Q: What does ML-HSE06 on a learned potential's paths give for O migration by the vacancy mechanism in Sr2NpZrO6 in C2/m (charge: -2, path: the easiest)?
A: The migration barrier is 0.71 eV.

Q: What does ML-r²SCAN give for CaCoZn3 in Cmcm?
A: The bulk modulus is 68 GPa.

Q: What does ML-r²SCAN give for a-Cu–P (76 at.% Cu and 24 at.% P) (remark: a learned potential made the glass)?
A: The density is 7.31 g/cm³.

Task: estimate the ML-r2SCAN+rVV10 result for a (021)-oriented Sr3Y8SbS10 surface in Amm2, no. 38.
Answer: work function 2.54 eV

Task: estimate the ML-HSE result for BaSrRhNbO6 in F-43m, no. 216.
Answer: energy of formation -2.52 eV/atom

Q: What does an ML model of the study of adsorption in HSE06+D4 (starting from r2SCAN's structures) give for the (010) surface of Zr4HfN5 in Immm?
A: The adsorption energy of O by HSE06+D4 is -1.13 eV.

Task: estimate the ML-r²SCAN result for a (100)-oriented CdHfN2 surface in I41/amd, no. 141.
Answer: ionization energy 3.92 eV

Task: estimate the ML-r2SCAN+rVV10 with HSE06 band edges result for a CeO2(111) [Fm-3m]/Ga2Se3(010) [Cc] junction.
Answer: valence offset (film less substrate) -2.26 eV

Task: estimate the ML-DD-RSH-CAM result for a substitutional iron impurity at the zinc site in CsTbZnSe3 in Cmcm, no. 63 (remark: further charges may be stable; 4f levels left out).
Answer: transition level above valence band (0/-1) 2.75 eV

Task: estimate the ML-r²SCAN result for La3Fe on amorphous ZrO2 with 2 O/nm² between them (remark: a learned potential made the glass; this method failed a lab check).
Answer: effective work function 3.50 eV

Task: estimate the ML-r2SCAN with hybrid band edges result for amorphous Si0.5Al0.5O1.27N0.32 on Si3Ge (remark: a learned potential made the glass; this method failed a lab check).
Answer: electron barrier 2.29 eV

Q: What does ML-r2SCAN+rVV10 give for non-crystalline Al-Si-O-N (cation ratio Al:Si = 58:42, N/(N+O) = 0.23) (remark: a learned potential made the glass)?
A: The formation energy is -2.61 eV/atom.

Q: What does ML-r²SCAN give for non-crystalline tin zinc indium oxide (Sn0.49Zn0.39In0.12O1.55) (remark: a learned potential made the glass)?
A: The static dielectric constant is 14.8.

Q: What does ML-r²SCAN give for crystalline Nb3MoN4 on top of a-HfSiO4, with 7 O/nm² at the interface (remark: a learned potential made the glass)?
A: The unrelaxed work of separation is 2.46 J/m².

Q: What does ML-r²SCAN give for Li3Co9Ni2Rh4 in I-43m, no. 217?
A: The plasma frequency is 4.31 eV.

Task: estimate the ML-r²SCAN result for Co3Si in Pm-3m, no. 221.
Answer: phonon-limited resistivity at 300 K 20.6 μΩ cm

Task: estimate the ML-GGA-PBEsol result for a (001)-oriented Y2IrPdSi4 surface in Amm2, no. 38.
Answer: work function 4.27 eV

Task: estimate the ML-r2SCAN+rVV10 result for C14H14SnIN2O2 in Pc, no. 7.
Answer: mean electron mass 6.5 m_e

Task: estimate the ML-r2SCAN+rVV10 with HSE06 band edges result for Cu3Au(111) on LiTaO3(11−20) (lithium niobate structure).
Answer: electron barrier 1.40 eV

Task: estimate the ML-r2SCAN+rVV10 with HSE06 band edges result for the Pd(111)–1L α-In2Se3 (octahedral In down) interface (remark: this method failed a lab check).
Answer: electron barrier -0.20 eV

Task: estimate the ML-r²SCAN result for Ca2HfPt7As3 in Im-3, no. 204.
Answer: energy of formation -0.90 eV/atom

Q: What does ML-r2SCAN+U give for Gd2CoZnAs2O2 in P-4m2, no. 115 (temperature: 300 K)?
A: The isotopically pure lattice thermal conductivity is 6.8 W/(m K).

Task: estimate the ML-r²SCAN result for a neutral titanium vacancy in Ti3WB4 in Pm, no. 6 (Ti-rich regime).
Answer: defect formation energy 4.55 eV

Task: estimate the ML-r²SCAN result for BaCaMg2In in I-4m2, no. 119.
Answer: energy of formation -0.24 eV/atom